Surrogate-model predictions for known or invented materials (not calculations).

ML-r²SCAN run on cubic RaTiO3 (radium titanium oxide) [Pm-3m], (110) surface finished: surface energy γ = 0.99 J/m²
ML-r²SCAN run on hexagonal TcCo2C2 (technetium cobalt carbide) [P63/mmc], (10-10) surface finished: surface energy γ = 2.54 J/m²